Y2Mg3Ti3Tl4O18 (P1) by ML-r2SCAN+U+rVV10 → shear modulus μ 66 GPa